Surrogate-model predictions (not calculations):

Calculations on BaP₂O₆(041) in #55 (from the bulk band edges) with ML-DFT-HSE06 yield an ionization potential (IP) of 8.78 eV.
With ML-DFT-r2SCAN, we obtain for the (121) surface of Y2NiRuAl in Imm2 a WF of 3.48 eV.
Calculations on Sr_{K} in K₂Sn₂Se₃ in #198 with ML-DD-RSH-CAM (remark: further charges may be stable) yield a transition level ε(1+/0) measured from the VBM of 2.10 eV.
Calculations on amorphous S10Si11Te7Se72 with ML-r2SCAN+D3 (remark: a learned potential made the glass) yield an E_form of -0.09 eV atom⁻¹.